Al₃TmY₂O₉ [P6₃/mmc] by ML-DFT (r2SCAN) => refractive index 1.9
chalcopyrite BeGeN₂, 300 K by ML-DFT (r2SCAN) => frequency below which heat is carried (90%) 246 cm-1
RaNbF6 [C2/m] by ML-r2SCAN shifted to the HSE06 gap => predicted onset above band gap 0.21 eV
NbMg₂Li₃O₆(111) [Fddd] by ML-DFT (r2SCAN) => filled surface states above valence top 0.27 eV
TiHfFr₄As₄O₁₆ [P1̄] by ML-r2SCAN shifted to the HSE06 gap => onset of direct absorption at 1 per μm 5.0 eV
CdZrO₃ [Pnma] by ML-DFT (r2SCAN) => gap slope with pressure 28 meV/GPa
V2AlSc [Immm] by ML-DFT (r2SCAN) => interband ε2 (0.5 eV) 37
HfO₂(010) (Pbca)/BaI₂(101) (Pnma) heterostructure, lattice match 3 by ML-r2SCAN+rVV10 with HSE06 band edges => conduction offset (film less substrate) 0.1 eV
CoYLaGeP₂C [C2/m] by ML-DFT (r2SCAN) => universal anisotropy index 0.8
I41/amd ScPO4(110) on P-3m1 MgBr2(0001) by ML-r2SCAN+rVV10 => interface dipole 0.1 eV
Lu7Zr8N16 [R-3m] by ML-DFT (r2SCAN) => highest plasma frequency 4.3 eV
CaH₂O₂ [P3₁21] by ML-GW (G0W0 from r2SCAN) => predicted least direct gap with spin-orbit coupling 8.2 eV
YBeAuSe₃ [Cm] by ML-DFT (r2SCAN) => mean longitudinal polar phonon 24 meV
Th₃N₄(011̄5) (R3̄m) with a Te₂O₅(100) (P2₁) overlayer by ML-r2SCAN+rVV10 => interface dipole 2.9 eV
C₁₀H₄I₄Au₂ [P1̄] by ML-r2SCAN+rVV10 => elastic constant (C44) 9 GPa
AuInHo [Amm2] by ML-DFT (r2SCAN) => cohesive energy 4.1 eV/atom
Ag₂BaSe₂O₈ [R3̄m] by ML-DFT (r2SCAN) => hole density of states mass 10 m_e
Al₃Ac [P6₃/mmc] by ML-DFT (r2SCAN) => reflectance (450 nm) 60 %
a-Hf-Y-Al-O (cation ratio Hf:Y:Al = 69:24:7) by ML-r2SCAN+rVV10 (remark: a learned potential made the glass) => mean coordination of the cations 6.3
ZrVZn [P4/nmm] by ML-DFT (r2SCAN) => transverse sound speed 2.8 km/s
C₁₀H₁₃Ti₅OSe [C2] by ML-r2SCAN+rVV10 => distance to the next conduction band 0.1 eV
Ga₂In₂NpH₁₆ [Immm] by ML-r2SCAN+rVV10 => magnetisation 0.01 T
HfSeS [C2/c] by ML-r2SCAN and r2SCAN+rVV10 => birefringence 0.79
CuPtO₃ [Ama2] by ML-DFT (r2SCAN) => mean phonon frequency 385 cm-1
Pd₁₄Al₄₄La₃Ca₆ [Pm] by ML-DFT (r2SCAN) => universal anisotropy index 0.18
Ba2AuGa3Ge4 [P-4m2] by ML-DFT (r2SCAN) => colour CIELAB (L*) 80
InHf₂Ir [P4/mmm] by ML-DFT (r2SCAN) => interband ε2 (0.75 eV) 31
Ir₄FeVMg₂ [Pnma] by ML-DFT (r2SCAN) => transverse sound speed 2.8 km/s
RhMg₄La [Cmmm] by ML-DFT (r2SCAN) => colour CIELAB (L*) 82
In₄NiLa [Cmcm] by ML-DFT (r2SCAN) => permittivity at 633 nm (ε1) -6
Pd₂MgSb [P4/mmm] by ML-DFT (r2SCAN) => resistivity times mean free path 12 ×10⁻¹⁶ Ω m²
Zn(0001) on MgO(001) (rock salt structure) by ML-r2SCAN+rVV10 => spacing 2.8 Å